| Compound | Space group | Case | Functional | Formation energy [eV] |
|---|---|---|---|---|
| TlAgCd2Se4 (thallium silver cadmium selenide) | P222_1, #17 | V_Ag⁰ defect, Ag-rich | ML-r2SCAN+rVV10 | 0.94 |
| CO4Ti | Cmmm, #65 | V_Ti⁰ defect, Ti-rich | ML-DFT (r2SCAN) | 14.18 |
| ZrTaN3 (zirconium tantalum nitride) | R3c, #161 | V_N⁰ defect, N-rich | ML-DFT (r2SCAN) | 3.35 |
| SrNi4Sc2 intermetallic | I4/mcm, #140 | V_Sr⁰ defect, Sr-rich | ML-DFT (r2SCAN) | 1.64 |
| AgAuCdSe4Ti | Pmmn, #59 | V_Au⁰ defect, Au-rich | ML-DFT (r2SCAN) | 0.66 |
| C14H12FeN2O6 | C2/c, #15 | V_O⁰ defect, O-rich | ML-DFT (r2SCAN) | 3.82 |
| InRh2Tl intermetallic | Fm-3m, #225 | V_Rh⁰ defect, Rh-rich | ML-DFT (r2SCAN) | 0.03 |
| SrRuO4 | I41/a | neutral O vacancy, O-rich | ML-DFT (r2SCAN) | 2.29 |
| Ta5RhN4 (tantalum rhodium nitride) | P6_3/mmc, #194 | V_Rh⁰ defect, Rh-rich | ML-DFT (r2SCAN) | 1.63 |
| Zr11Ni4In9 | Pmc21 | neutral Zr vacancy, Zr-rich | ML-DFT (r2SCAN) | 1.41 |
| Mn3PdC (manganese palladium carbide) | Pm-3m, #221 | V_Mn⁰ defect, Mn-rich | ML-DFT (r2SCAN) | 1.90 |
| Zr3B4 (zirconium boride) | Immm, #71 | V_Zr⁰ defect, Zr-rich | ML-DFT (r2SCAN) | 4.85 |
| BaCu4S4 (barium copper sulfide) | P-3m1, #164 | V_Cu⁰ defect, Cu-rich | ML-DFT (r2SCAN) | 0.40 |
| LaAg3 intermetallic | P6_3/mmc, #194 | V_Ag⁰ defect, Ag-rich | ML-DFT (r2SCAN) | 0.70 |
| FeSc3O6 | Pnma | neutral Sc vacancy, Sc-rich | ML-r2SCAN+U | 12.83 |
| HoRh2Ge2 (holmium rhodium germanide) | I4/mmm, #139 | V_Rh⁰ defect, Rh-rich | ML-DFT (r2SCAN) | 1.70 |
| BaYCrO4 (barium yttrium chromium oxide) | Pnma, #62 | V_Cr⁰ defect, Cr-rich | ML-r2SCAN+U | 6.11 |
| BaHf2KPb2S12TaTi | P-1, #2 | V_S⁰ defect, S-rich | ML-DFT (r2SCAN) | 1.89 |
| IrN2O7 | P4_1, #76 | V_O⁰ defect, O-rich | ML-DFT (r2SCAN) | 0.82 |
| HInSSe | Cmc2_1, #36 | V_S⁰ defect, S-rich | ML-HSE06+D3 | 1.74 |
| YAg2As2 (yttrium silver arsenide) | I4/mmm, #139 | V_Y⁰ defect, Y-rich | ML-DFT (r2SCAN) | 3.81 |
| Cu5Ga intermetallic | P-62m, #189 | V_Cu⁰ defect, Cu-rich | ML-DFT (r2SCAN) | 0.68 |
| MnTe (manganese telluride) | R3m, #160 | V_Te⁰ defect, Te-rich | ML-r2SCAN+rVV10 | 3.47 |
| HfZr12Si2As5 | Cmcm | neutral Hf vacancy, Hf-rich | ML-DFT (r2SCAN) | 2.51 |
| FeN2 (iron nitride) | Pnnm, #58 | V_N⁰ defect, N-rich | ML-DFT (r2SCAN) | 0.72 |
| BaAu2S2 (barium gold sulfide) | I4_1/amd, #141 | V_Ba⁰ defect, Ba-rich | ML-r2SCAN+rVV10 | 7.04 |
| Ag4PbSe5 (silver lead selenide) | I4/m, #87 | V_Ag⁰ defect, Ag-rich | ML-DFT (r2SCAN) | 0.82 |
| RbNiH3 (rubidium nickel hydride) | P2_1/c, #14 | V_Ni⁰ defect, Ni-rich | ML-r2SCANh | 1.15 |
| Ra2GaTaO6 | Fm-3m | neutral O vacancy, O-rich | ML-DFT (r2SCAN) | 5.85 |
| Ga5N6 (gallium nitride) | P6_3/mcm, #193 | V_N⁰ defect, N-rich | ML-DFT (r2SCAN) | -0.74 |
| La2FeAlS6 (lanthanum iron aluminum sulfide) | P2_1/c, #14 | V_S⁰ defect, S-rich | ML-DFT (r2SCAN) | 1.86 |
| Mn6CoGe (manganese cobalt germanide) | Amm2, #38 | V_Co⁰ defect, Co-rich | ML-DFT (r2SCAN) | 1.25 |